a-C<sub>52</sub>H<sub>48</sub> (1.646 g/cc)
functional: ML-r²SCAN+rVV10
remark: a learned potential made the glass
energy of formation from the elements: 0.1 eV atom⁻¹

amorphous Hf64Al36 oxynitride with 34% N
functional: ML-r²SCAN+rVV10
remark: a learned potential made the glass
energy of formation from the elements: -2.8 eV atom⁻¹